Within ML-DFT-r2SCAN, Pt2MnAu in No. 12 is found to have a resistivity times mean free path along worst axis of 19 ×10⁻¹⁶ Ω m². Within ML-DFT-r2SCAN, Sc3Co2Ni18Ge9 in No. 1 is found to have a resistivity times mean free path along worst axis of 41 ×10⁻¹⁶ Ω m². Within ML-DFT-r2SCAN, Zn9Ga6Co5Ge5 in No. 44 is found to have a resistivity times mean free path along worst axis of 77 ×10⁻¹⁶ Ω m². LaIrSi3 in No. 65 was studied in ML-DFT-r2SCAN, where its resistivity times mean free path along worst axis equals 36 ×10⁻¹⁶ Ω m². La3Rh2PdSn3 in No. 189 was studied in ML-DFT-r2SCAN, where its resistivity times mean free path along worst axis equals 34 ×10⁻¹⁶ Ω m². Within ML-DFT-r2SCAN, ScMg4Zn5 in No. 123 is found to have a resistivity times mean free path along worst axis of 15 ×10⁻¹⁶ Ω m². Ti2NbFe3 in No. 65 was studied in ML-DFT-r2SCAN, where its resistivity times mean free path along worst axis equals 11 ×10⁻¹⁶ Ω m². Within ML-DFT-r2SCAN, TeRhSn in No. 189 is found to have a resistivity times mean free path along worst axis of 44 ×10⁻¹⁶ Ω m². La3Zn10Ga8Pt16 in Cmmm was studied in ML-DFT-r2SCAN, where its resistivity times mean free path along worst axis equals 37 ×10⁻¹⁶ Ω m². AlZrTe3 in No. 160 was studied in ML-DFT-r2SCAN, where its resistivity times mean free path along worst axis equals 225 ×10⁻¹⁶ Ω m². Within ML-DFT-r2SCAN, Au3InAl in No. 63 is found to have a resistivity times mean free path along worst axis of 19 ×10⁻¹⁶ Ω m². V2Ta2Au5 in P-1 was studied in ML-DFT-r2SCAN, where its resistivity times mean free path along worst axis equals 30 ×10⁻¹⁶ Ω m². Within ML-DFT-r2SCAN, Y6Ga3Fe2Si6 in No. 63 is found to have a resistivity times mean free path along worst axis of 68 ×10⁻¹⁶ Ω m². MgMo2Fe9 in No. 166 was studied in ML-DFT-r2SCAN, where its resistivity times mean free path along worst axis equals 23 ×10⁻¹⁶ Ω m². Within ML-DFT-r2SCAN, YIr5 in No. 191 is found to have a resistivity times mean free path along worst axis of 9 ×10⁻¹⁶ Ω m². Within ML-DFT-r2SCAN, Hf2ScNb6C9 in No. 71 is found to have a resistivity times mean free path along worst axis of 14 ×10⁻¹⁶ Ω m².